Within ML-r2SCAN, hexagonal Ti3Ni6SnRh2 (P-62m, hexagonal) is found to have a plasma frequency of 2.25 eV.
Within ML-r2SCAN, cubic Ir3Zr (Pm-3m, cubic) is found to have a plasma frequency of 6.24 eV.
Within ML-r2SCAN, Sr3MgAl3 (Cmcm) is found to have a plasma frequency of 2.61 eV.
tetragonal Mn2TaSi2 (P4/mbm, tetragonal) was studied in ML-r2SCAN, where its plasma frequency equals 2.74 eV.